Learned estimates of DFT results for materials that may not exist

[ML-r2SCAN+rVV10] Ir(111) bonded to Al-terminated AlB2(0001) (remark: this method failed a lab check): ideal work of separation = 4.4 J/m²
[ML-r2SCAN+rVV10] Ca(001) bonded to ZrSiO4(100) (remark: this method failed a lab check): ideal work of separation = 1.1 J/m²
[ML-r2SCAN+rVV10] Mo(110) bonded to LiGaO2(010) (remark: this method failed a lab check): ideal work of separation = 2.1 J/m²
[ML-r2SCAN+rVV10] Ir(111) bonded to B-terminated MoB2(0001) (remark: this method failed a lab check): ideal work of separation = 4.1 J/m²
[ML-r2SCAN+rVV10] V(110) on RuB2(110) (ruthenium diboride structure) (remark: this method failed a lab check): ideal work of separation = 5.4 J/m²
[ML-r2SCAN+rVV10] Sr(001) bonded to Sr-terminated SrHfO3(010) (remark: this method failed a lab check): ideal work of separation = 0.9 J/m²
[ML-r2SCAN+rVV10] TiN(001) bonded to O-terminated PtCoO2(0001) (remark: this method failed a lab check): ideal work of separation = 3.0 J/m²
[ML-r2SCAN+rVV10] Li(110) bonded to WO3(−101) (remark: this method failed a lab check): ideal work of separation = 2.6 J/m²
[ML-r2SCAN+rVV10] Sn(100) bonded to Mo2C(110) (remark: this method failed a lab check): ideal work of separation = 2.8 J/m²
[ML-r2SCAN+rVV10] Hf(0001) bonded to Ta3N5(110) (remark: this method failed a lab check): ideal work of separation = 3.3 J/m²
[ML-r2SCAN+rVV10] Ga(010) bonded to NbB(010) (remark: this method failed a lab check): ideal work of separation = 3.5 J/m²
[ML-r2SCAN+rVV10] CuZn(110) on LiNbO3(11−20) (lithium niobate structure) (remark: this method failed a lab check): ideal work of separation = 0.8 J/m²